{"compound": "Ca3GaLaSb4 (1 1 2) surface", "space_group": "Cmcm", "method": "ML-DFT-r2SCAN", "surface energy [J/m²]": 0.6}
{"compound": "MoScTi (0 1 1) surface", "space_group": "Fmm2", "method": "ML-DFT-r2SCAN", "surface energy [J/m²]": 1.7}